Surrogate-model predictions

Fm-3m Pt(100) on Fm-3m ZrC(100) was studied in ML-estimated r2SCAN+rVV10, where its interfacial work of separation equals 3.97 J/m².
Pnma YF3(010) on I-42d CuAlS2(110) was studied in ML-estimated r2SCAN+rVV10, where its interfacial work of separation equals 0.44 J/m².
Within ML-estimated r2SCAN+rVV10, cubic YSe (100) on a cubic PtAs<sub>2</sub> (100) substrate (remark: this method failed a lab check: work of separation) is found to have an interfacial work of separation of 2.1 J/m².
Within ML-estimated r2SCAN+rVV10, Pm-3m Sr3SnO(100) on Fm-3m VN(100) is found to have an interfacial work of separation of 1.19 J/m².
BaO-terminated BaSnO<sub>3</sub> (001) with a Nb (110) overlayer was studied in ML-estimated r2SCAN+rVV10 (remark: this method failed a lab check: a work of adhesion's change between two substrates), where its interfacial work of separation equals 1.15 J/m².
orthorhombic GeAsSe (001) on a cubic ZnAl<sub>2</sub>S<sub>4</sub> (100) substrate was studied in ML-estimated r2SCAN+rVV10, where its interfacial work of separation equals 0.22 J/m².
cubic NbC (100) on a cubic Ac (110) substrate was studied in ML-estimated r2SCAN+rVV10, where its interfacial work of separation equals 1.66 J/m².
Within ML-estimated r2SCAN+rVV10, cubic C (111) on a rhombohedral RbPrSe<sub>2</sub> (0001) substrate is found to have an interfacial work of separation of 0.6 J/m².
Within ML-estimated r2SCAN+rVV10, NbB (111) with an Ir (111) overlayer (remark: this method has passed no lab check, and failed one on pairs that react) is found to have an interfacial work of separation of 5.19 J/m².
Within ML-estimated r2SCAN+rVV10, cubic NiMnSb (110) on a SiC (100) (F-43m) substrate (remark: this method failed a lab check: work of separation) is found to have an interfacial work of separation of 3.31 J/m².
Within ML-estimated r2SCAN+rVV10, C2/m Hf2Te(100) on Pm-3m CsBr(110) (remark: this method failed a lab check: work of separation) is found to have an interfacial work of separation of 0.48 J/m².
hexagonal Zr<sub>2</sub>InN (0001) on a hexagonal CdSe (10-10) substrate was studied in ML-estimated r2SCAN+rVV10 (remark: this method failed a lab check: work of separation), where its interfacial work of separation equals 2.11 J/m².
orthorhombic TiGe<sub>2</sub> (010) on an orthorhombic MgTi<sub>2</sub>O<sub>5</sub> (001) substrate was studied in ML-estimated r2SCAN+rVV10 (remark: this method failed a lab check: work of separation), where its interfacial work of separation equals 0.82 J/m².
Within ML-estimated r2SCAN+rVV10, tetragonal Nb<sub>3</sub>Si<sub>2</sub> (111) on an orthorhombic RuSb<sub>2</sub> (010) substrate (remark: this method failed a lab check: work of separation) is found to have an interfacial work of separation of 2.71 J/m².
Within ML-estimated r2SCAN+rVV10, I4/mmm MoSi2(110) on Pm-3m CoAl(110) is found to have an interfacial work of separation of 4.22 J/m².
tetragonal NbAs (001) on a rhombohedral SrZrN<sub>2</sub> (10-14) substrate was studied in ML-estimated r2SCAN+rVV10 (remark: this method failed a lab check: work of separation), where its interfacial work of separation equals 3.63 J/m².
cubic CuAu<sub>3</sub> (111) on a trigonal SiO<sub>2</sub> (10-10) substrate was studied in ML-estimated r2SCAN+rVV10 (remark: this method failed a lab check: work of separation), where its interfacial work of separation equals 1.65 J/m².
Within ML-estimated r2SCAN+rVV10, cubic ThRh<sub>3</sub> (110) on a tetragonal CuAl<sub>2</sub> (110) substrate is found to have an interfacial work of separation of 4.86 J/m².
I-42d CuGaS2(110) on Pnma YAlO3(100) was studied in ML-estimated r2SCAN+rVV10, where its interfacial work of separation equals 1.4 J/m².
Within ML-estimated r2SCAN+rVV10, Fm-3m ZrO2(110) on F-43m VFeSb(110) is found to have an interfacial work of separation of 1.73 J/m².
Within ML-estimated r2SCAN+rVV10, tetragonal NbP (101) on a cubic Ge (110) substrate (remark: this method failed a lab check: work of separation) is found to have an interfacial work of separation of 2.06 J/m².
Within ML-estimated r2SCAN+rVV10, tetragonal Ti<sub>2</sub>N (110) on a cubic Sr<sub>3</sub>SnO (110) substrate is found to have an interfacial work of separation of 1.71 J/m².
R-3m CuAlO2(01-12) on P4/nmm PrOCl(001) was studied in ML-estimated r2SCAN+rVV10, where its interfacial work of separation equals 0.43 J/m².
Within ML-estimated r2SCAN+rVV10, P63/mmc VP(10-10) on I-42m Ag2ZnSnS4(001) (remark: this method failed a lab check: work of separation) is found to have an interfacial work of separation of 0.71 J/m².
cubic PrH<sub>2</sub> (110) on an orthorhombic RuAl<sub>2</sub> (001) substrate was studied in ML-estimated r2SCAN+rVV10 (remark: this method failed a lab check: work of separation), where its interfacial work of separation equals 1.78 J/m².
Within ML-estimated r2SCAN+rVV10, cubic TiC (100) on a cubic InTe (110) substrate is found to have an interfacial work of separation of 0.74 J/m².
RuAl(110) on Ta-ended TaN(0001) (tungsten carbide structure) was studied in ML-estimated r2SCAN+rVV10 (remark: this method has passed no lab check, and failed one on pairs that react), where its interfacial work of separation equals 5.59 J/m².
Ta-terminated Ta<sub>2</sub>B (001) with a Rh (111) overlayer was studied in ML-estimated r2SCAN+rVV10 (remark: this method has passed no lab check, and failed one on pairs that react), where its interfacial work of separation equals 6.09 J/m².
Within ML-estimated r2SCAN+rVV10, cubic CaO (100) on an orthorhombic CaTiO<sub>3</sub> (010) substrate is found to have an interfacial work of separation of 1.09 J/m².
orthorhombic ZrGe (010) on an orthorhombic HfSi<sub>2</sub> (010) substrate was studied in ML-estimated r2SCAN+rVV10, where its interfacial work of separation equals 3.18 J/m².
Within ML-estimated r2SCAN+rVV10, HfSi<sub>2</sub> (101) with a Co (0001) overlayer (remark: this method has passed no lab check, and failed one on pairs that react) is found to have an interfacial work of separation of 3.82 J/m².
β-silicon nitride-type Si<sub>3</sub>N<sub>4</sub> (0001) with a Mo (110) overlayer was studied in ML-estimated r2SCAN+rVV10 (remark: this method failed its lab check), where its interfacial work of separation equals 3.2 J/m².